| compound | symmetry | case | theory | migration energy barrier [eV] |
|---|---|---|---|---|
| GeSb2S4 | R-3m | Ge migration by the vacancy mechanism, charge: 2, path: the easiest | ML-HSE06 on a learned potential's paths | 1.05 |
| triclinic Al2ZnCdSb2Se2 | P-1 | cadmium diffusion via vacancies, ion charge: 2, path: the easiest | ML-r²SCAN+rVV10 on a learned potential's paths | 0.79 |
| MgPtGe | Pnma | Ge migration by the interstitial mechanism, path: the easiest | ML-r²SCAN on a learned potential's paths | 0.47 |
| tetragonal Ca3In2O6 | I4/mmm | calcium diffusion via vacancies, ion charge: 2, path: the easiest | ML-HSE06 on a learned potential's paths | 0.63 |
| triclinic TiBi2PdSe2SO4 | P-1 | sulfur diffusion via vacancies, ion charge: -2, path: the easiest | ML-r²SCAN+rVV10 on a learned potential's paths | 1.29 |
| triclinic Hf15Cr9CuBi9O38 | P1 | oxygen diffusion via vacancies, ion charge: -2, path: the easiest | ML-HSE06 on a learned potential's paths | 1.17 |
| hexagonal La3FeBS7 | P6_3 | iron diffusion via vacancies, ion charge: 2, path: the easiest | ML-r²SCAN on a learned potential's paths | 0.73 |
| hexagonal Y27SiB53 | P-6m2 | yttrium diffusion via vacancies, path: the easiest | ML-r²SCAN on a learned potential's paths | 2.48 |
| NbW7 | Im-3m | W migration by the vacancy mechanism, path: the easiest | ML-r²SCAN on a learned potential's paths | 2.33 |
| cubic TaRe | Fd-3m | tantalum diffusion via vacancies, path: the easiest | ML-r²SCAN on a learned potential's paths | 1.63 |
| cubic Mn8Fe34Cu8Si17 | F-43m | manganese diffusion via vacancies, path: the easiest | ML-r²SCAN on a learned potential's paths | 1.22 |
| orthorhombic Ba2CuO3 | Immm | oxygen diffusion via vacancies, ion charge: -2, path: the easiest | ML-HSE06 on a learned potential's paths | 1.05 |